According to ML-r²SCAN, ScTi2Al2 in P4/mbm has a formation energy of -0.30 eV per atom.
At the ML-r²SCAN level, GaTi3 in P63/mmc shows a plasma frequency of 2.37 eV.
At the ML model of a dielectric-dependent hybrid + spin-orbit coupling level, the β-Al0.5Ga1.5O3–β-Al0.75In0.25GaO3 heterointerface on a (010) β-Al1.5In0.25Ga0.25O3 substrate (remark: this method failed a lab check) shows a hole barrier from the first layer into the second of 0.03 eV.
At the ML-HSE level, Be3Zn3Ge9N16 in I-42m, tetragonal shows an estimated band gap of 3.65 eV.
According to ML-r²SCAN, the interface between crystalline MoTa and a-HfO2 (remark: a learned potential made the glass; this method failed a lab check) has an effective work function of 3.89 eV.
According to ML-r²SCAN+rVV10, Nb5Te4(110) on top of Ar(111) (remark: this method failed a lab check) has a work of separation of 0.14 J/m².
According to an ML model of a dielectric-dependent hybrid + spin-orbit coupling, the KTaO3–KNb0.25Sb0.75O3 heterointerface on a (001) SrZr0.5Ti0.5O3 substrate (remark: this method failed a lab check) has a hole barrier from the first layer into the second of 0.17 eV.
At the ML-r²SCAN+U level, Fe2CrTi2O8 in Pc shows a shear modulus of 78 GPa.
According to ML-r²SCAN, CsIn(SO4)2 in P-3, trigonal has a bulk modulus of 22.9 GPa.
According to ML-HSE06 + spin-orbit coupling, the AlSb–In0.6875Ga0.3125As0.25P0.75 heterointerface on a (001) GaSb substrate (remark: this method failed a lab check) has a hole barrier from the first layer into the second of 0.23 eV.
At the ML model of a dielectric-dependent hybrid + spin-orbit coupling level, the Ba0.5Pb0.5HfO3–PbZrO3 heterointerface on a (001) BaSnO3 substrate (remark: this method failed a lab check) shows an electron barrier from the first layer into the second of -0.60 eV.
At the ML-r²SCAN with HSE06 band edges level, PtSn4/β-Ga2O3(-201) (remark: this method failed a lab check) shows an electron barrier of 0.63 eV.
According to ML-HSE, GeNiVSe4 in Imma has an estimated band gap of 0.00 eV.
According to an ML model of the study of a defect (r²SCAN+rVV10, against HSE06's band edges), Zn on Se's site in SbTeSe2 in P1 (remark: further charges may be stable) has a defect's formation energy in mid-gap, under the growth that favours it of 1.68 eV.
At the ML-RPBE level, the (100) surface of Ni2Ga3Si in Fd-3m shows an adsorption energy of H by RPBE of -0.08 eV.
At the ML-r²SCAN+rVV10 with HSE06 band edges level, BaWO4(101) covered by Ir(111) shows an electron barrier of 3.18 eV.
At the ML-r²SCAN+rVV10 with HSE06 band edges level, AlN(10−10) covered by Pd(111) shows an electron barrier of 3.57 eV.
At the ML-r²SCAN+rVV10 level, AgRhS2 in P63/mmc shows a formation energy of -0.46 eV per atom.
At the ML-r²SCANh level, Sr7CaP3IrO19 in Fm-3m, cubic shows a static dielectric constant of 16.3.
According to ML-r²SCAN+rVV10, Bi2Te3(0001) on top of RbSmS2(0001) (remark: this method failed a lab check) has a work of separation of 0.22 J/m².
At the ML-HSE level, the (001) surface of ThNbIn2Pt2 in P21 (from the bulk band edges) shows an ionization energy of 4.33 eV.
According to ML-r²SCAN, the interface between Ta3Sn and a-HfO2 (remark: a learned potential made the glass) has a unrelaxed work of separation of 1.27 J/m².
According to ML-r²SCAN, Hf4AuGaN2 in P-6m2, hexagonal has a bulk modulus of 177 GPa.
According to ML-r²SCAN, GaScO3 in Pna21, orthorhombic has a hole mass of 7.3 m_e.
According to ML-r²SCAN with HSE06 band edges, the C_i defect in MgHgSi2P4 in I-4, tetragonal (in the growth that favours it most) (remark: further charges may be stable) has a formation energy with Fermi level in mid gap of 3.84 eV.
At the ML model of the study of adsorption in HSE06 (starting from r²SCAN+rVV10's structures) level, a (101)-oriented Na2ZnIn2 surface in I41/amd, tetragonal shows an adsorption energy of HCOO by HSE06 of -2.23 eV.
According to ML-DFT-LDA, a (31-1)-oriented La2Ir2Si surface in C2/c, monoclinic has a work function of 3.35 eV.
At the ML-GGA-PBEsol level, NbPd in Fm-3m, cubic shows a bulk modulus of 213 GPa.
According to ML-r²SCAN+rVV10, ScSnO2 in I4/mmm has an estimated band gap of 0.00 eV.
At the ML-HSE level, a (001)-oriented LiCa2NH2 surface in Pnma, orthorhombic (from the bulk band edges) shows an ionization energy of 4.43 eV.
According to ML-r²SCAN, HfRh5Al in P4/mmm has a plasma frequency of 4.96 eV.
According to ML-r²SCAN+rVV10 with HSE06 band edges, the cubic ZrO2(111)/CaO(100) interface has a valence offset (film less substrate) of -1.23 eV.